Calculated results with some random noise added

Task: estimate the approximate HSE06 result for a complex of an As atom occupying a N site and P on the N site in wurtzite GaN.
Answer: charge-conserving binding energy for As_N(+1) + P_N(0) → As_N–P_N(+1) 0.97 eV

Q: What does approximate HSE06 give for N on Se's site next to a vacancy of Se in 2H-WSe2 [P63/mmc]?
A: The neutral-state association energy is 0.48 eV.

Task: estimate the approximate HSE06 result for one Zn atom in an interstitial position immediately neighbouring a single Mg atom replacing Zn in B4 ZnO (remark: Mg_Zn–Zn_i(+2) has rearranged away from the named sites).
Answer: binding energy for Mg_Zn(0) + Zn_i(+2) → Mg_Zn–Zn_i(+2) 0.49 eV

Task: estimate the approximate HSE06 result for As at a C site next to a S_C substitution in C [Fd-3m] (remark: As_C–S_C(-1) has rearranged away from the named sites; the host may rearrange around As_C–S_C(-1)).
Answer: reaction energy gain for As_C(0) + S_C(-1) → As_C–S_C(-1) 5.09 eV